Estimated by a model fitted to DFT

ML-estimated r2SCAN run on Y2O3, N interstitial in the +1 charge state, bixbyite finished: migration barrier = 1.56 eV